tetragonal Ca4Al8Cu2Ag3Pt3 [P-4m2]
functional: ML-r²SCAN
Poisson ratio: 0.362

orthorhombic RbFeF4 [Pmmn]
functional: ML-r²SCAN+U shifted to the HSE06 gap
refractive index at 589 nm: 1.53